Provenance: each value below was estimated by a machine-learned model emulating the named method, and none was calculated or measured. Some random noise has been added.

Property: work of adhesion (energy per area to part the interface into relaxed surfaces, leaving the impurity where the energy is lower); system: AlF3(11-20) (rhombohedral trifluoride structure) covered first with N at a dose of 2.9e14 cm^-2 and then with Ni(111) (remark: this method failed a lab check: a work of adhesion's change between two substrates); surrogate r2SCAN+rVV10 value: 0.1 J/m².
Note that the surrogate r2SCAN dopant segregation energy (positive if the dopant prefers the semiconductor interior to every interface site) for one Zn atom in an interstitial position at the Si(001) face beneath a layer of amorphous Al2Ti2O7 (remark: an idealized interface; a learned potential made the glass) is -1.13 eV.
For a substitutional Be atom at the buried interface of RhSn-covered Si(111) (remark: an idealized interface), the segregation energy at the surrogate r2SCAN level of theory is -1.7 eV.
The pair stabilization energy (energy saved by combining two neutral defects into a neutral complex) obtained with surrogate HSE06 for the nearest-neighbour pair of a single Li interstitial and Cr at a site normally held by Ge in SiGe (F-43m) is 1.5 eV.
Surrogate r2SCAN | the interface between Pb(001) and Sn-ended 211 MAX-type Zr2SnC(0001) containing F at 0.82 monolayer coverage (remark: not checked against measurements) | work of separation after relaxation | 0.4 J/m2
Density functional theory with surrogate HSE06 puts the binding energy (cost of moving the two defects far apart, all species neutral) for a single Mn atom replacing Ge directly beside Ta on the Si sublattice in SiGe, ordered as zinc blende (the real alloy is random) at about 2.8 eV.
The surrogate HSE06 value of the association energy (energy released on pairing, with all species neutral) for C occupying one As site adjacent to the Ag_Al substitutional defect in AlAs (F-43m) is -0.1 eV.
Within surrogate r2SCAN+rVV10, the relaxed film-substrate work of separation for La(111)/TaC(110) (rock salt structure) with 4.8 F atoms per square nanometre between film and substrate (remark: this method has passed no lab check, and failed one on pairs that react) comes to 3.5 J/m².
The entry for the interface between Bi(0001) and zircon-type ZrSiO4(101) containing Mg at 8.8 atoms per nm² (remark: not checked against measurements) records the surrogate r2SCAN work of adhesion (energy per area to part the interface into relaxed surfaces, leaving the impurity where the energy is lower) as about 1.1 J/m².
For an interstitial Fe atom as a nearest neighbour of the Bi-on-O substitution in fluorite CeO2, we find the surrogate HSE06 binding energy (cost of moving the two defects far apart, all species neutral) to be 1.6 eV.
What does surrogate HSE06 give for the association energy (energy released on pairing, with all species neutral) of a single Hf interstitial adjacent to a single Pt interstitial in zinc-blende InP? about 1.46 eV.
In surrogate HSE06, the pairing energy (isolated neutral defects minus neutral pair, positive if bound) associated with the W_Si substitutional defect in the first coordination shell of the Ga-on-Ge substitution in SiGe, ordered as zinc blende (the real alloy is random) is 0.1 eV.
The value we adopt for the surrogate HSE06 defect-defect binding energy of a complex of the Au interstitial and Bi occupying one As site at nearest-neighbour separation in zinc-blende GaAs (remark: all defects neutral) is 0.13 eV.
In this work, the interfacial work of separation for the Pt(001)/SrMoO4(112) (scheelite structure) boundary decorated with B at a coverage of 1/2 ML (remark: not checked against measurements) at the surrogate r2SCAN level is about 0.4 J/m2.
System: an interstitial Sc atom at the buried interface of TaPt2-covered Si(001) (remark: an idealized interface); functional: surrogate r2SCAN; interfacial segregation energy (energy at the preferred interface site, taking the semiconductor interior as zero): about -2.4 eV.
The surrogate HSE06 number for the defect binding energy (pair and separate parts all uncharged, positive means bound) of a vacant lattice site as a nearest neighbour of the Pd interstitial in Ge (Fd-3m) is 3.03 eV.
At the surrogate r2SCAN level, the solute segregation energy (energy with the dopant at its preferred interface site less that with it in the semiconductor) for an extra Zr atom between lattice sites placed at the AuZn-on-Ge(001) interface (remark: an idealized interface) is -2.3 eV.
If surrogate r2SCAN+rVV10 is used for an overlayer of Al(001) on B-ended AlB2(0001) (aluminium diboride structure) with 6.4e14 O atoms per square centimetre at the buried interface (remark: this method has passed no lab check, and failed one on pairs that react), the resulting relaxed work of separation (cost per unit area of detaching the film, with the impurity on the more favourable face) is 1.7 J/m².
